Calculated results with some random noise added

Crystal; Space group; System; Functional; Remark; Result
wurtzite AlN; -; titanium replacing an aluminum atom beside scandium substituting for aluminum; approximate HSE06; -; 0/-1 ionization level above the VBM 5 eV
zinc-blende GaP; F-43m; O atom occupying a P site beside a Cd atom occupying a Ga site; approximate HSE06; -; pair binding energy at total charge -2 -0.44 eV
HfZrO4; Pc; nearest-neighbor pair of Ti in place of one Hf atom and Al replacing a Hf atom, an ordered alloy; approximate HSE06; Al_Hf–Ti_Hf can rearrange into a lower defect; position of the 0/-1 level above the VBM 1.33 eV
Al2O3; -; Ca(Al) diffusing via V(Al) in charge state -4, corundum; approximate r2SCAN; "2 of the search's elastic bands or relaxations gave no result, which could hide a lower path; The guest and the vacancy have formal charges of one sign, so they may repel, and be kept together only by the definition"; hopping barrier for long-range diffusion (within the (0 0 1) plane) 2.84 eV